# Values estimated by a neural network for materials that may not exist

Compound & Symmetry & Theory & Conduction band spin splitting parameter α$_{c}$ [eV Å] \\
\hline
ordered Sr$_{1.5}$Ca$_{1.5}$Sb$_{2}$Te$_{4}$ & P$\bar{4}$2$_{1}$m, tetragonal & ML-r2SCAN + spin-orbit coupling & 0.2402 \\
Ag$_{2}$HfF$_{6}$ & P2$_{1}$/c, monoclinic & ML-r2SCAN + spin-orbit coupling & 0.0000 \\
C9H5N3 & P21/c & ML-r2SCAN + spin-orbit coupling & 0.0000 \\
XeNO$_{3}$F & P2$_{1}$/c, monoclinic & ML-r2SCAN + spin-orbit coupling & 0.0000 \\
AcAsF$_{8}$ & P2$_{1}$/m, monoclinic & ML-r2SCAN + spin-orbit coupling & 0.0000 \\
ordered Mg$_{0.5}$Hg$_{0.5}$O & R$\bar{3}$m, rhombohedral & ML-r2SCAN + spin-orbit coupling & 0.0000 \\
Sc$_{2}$As$_{2}$Te$_{5}$ & P2$_{1}$, monoclinic & ML-r2SCAN + spin-orbit coupling & 0.2951 \\
CsSc4SbO9 & P21 & ML-r2SCAN + spin-orbit coupling & 0.0670 \\
C$_{28}$H$_{20}$Br$_{6}$N$_{4}$ & P$\bar{1}$, triclinic & ML-r2SCAN + spin-orbit coupling & 0.0000 \\
Tl2SrUS4 & P2/m & ML-r2SCAN + spin-orbit coupling & 0.0000 \\
Ca$_{3}$H$_{5}$Cl & Cmcm, orthorhombic & ML-r2SCAN + spin-orbit coupling & 0.0000 \\
K$_{2}$Sc$_{2}$ZrTe$_{6}$ & C2/m, monoclinic & ML-r2SCAN + spin-orbit coupling & 0.0000 \\
C$_{14}$H$_{6}$F$_{8}$Ge & C2/c, monoclinic & ML-r2SCAN + spin-orbit coupling & 0.0000 \\
Mn$_{2}$YF$_{7}$ & R$\bar{3}$, rhombohedral & ML-r2SCAN + spin-orbit coupling & 0.0000 \\
RbAu$_{3}$S$_{2}$ & P$\bar{3}$m1, trigonal & ML-r2SCAN + spin-orbit coupling & 0.0000 \\
BaSrCdSe3 & Pnma & ML-r2SCAN + spin-orbit coupling & 0.0000 \\
Y$_{2}$ZnF$_{8}$ & C2, monoclinic & ML-r2SCAN + spin-orbit coupling & 0.0518 \\
C$_{2}$H$_{2}$Li$_{3}$I$_{2}$N$_{3}$ & P2/c, monoclinic & ML-r2SCAN + spin-orbit coupling & 0.0000 \\
Rb3Be4P3Au3SeS12 & C2/m & ML-r2SCAN + spin-orbit coupling & 0.0000 \\
ordered MgGe$_{0.5}$Si$_{0.5}$P$_{2}$ & I$\bar{4}$, tetragonal & ML-r2SCAN + spin-orbit coupling & 0.0538 \\
CaC3SeH4Cl2 & P-1 & ML-r2SCAN + spin-orbit coupling & 0.0000 \\
NaAlSnP2 & Pnma & ML-r2SCAN + spin-orbit coupling & 0.0000 \\
Rb$_{8}$As$_{3}$PPt$_{2}$O$_{16}$ & C2/m, monoclinic & ML-r2SCAN + spin-orbit coupling & 0.0000 \\
KAuNpTe$_{3}$ & Cmcm, orthorhombic & ML-r2SCAN + spin-orbit coupling & 0.0000 \\
CsMnBrCl$_{2}$ & P4/mmm, tetragonal & ML-r2SCAN + spin-orbit coupling & 0.0000 \\
C$_{12}$H$_{13}$O$_{9}$Rb & P$\bar{1}$, triclinic & ML-r2SCAN + spin-orbit coupling & 0.0000 \\
C$_{15}$H$_{17}$FP$_{2}$O$_{2}$ & P$\bar{1}$, triclinic & ML-r2SCAN + spin-orbit coupling & 0.0000 \\
SrBi$_{2}$Te$_{2}$Se$_{2}$ & R$\bar{3}$m, rhombohedral & ML-r2SCAN + spin-orbit coupling & 0.0000 \\
Ba$_{4}$Y$_{2}$O$_{7}$ & Cmcm, orthorhombic & ML-r2SCAN + spin-orbit coupling & 0.0000 \\
ZnAl$_{2}$Te$_{2}$S$_{2}$ & Pm, monoclinic & ML-r2SCAN + spin-orbit coupling & 0.2051 \\
Hf$_{2}$H$_{7}$ClN$_{4}$O$_{4}$S & P$\bar{1}$, triclinic & ML-r2SCAN + spin-orbit coupling & 0.0000 \\
RbLuHgS$_{3}$ & P1, triclinic & ML-r2SCAN + spin-orbit coupling & 0.0985 \\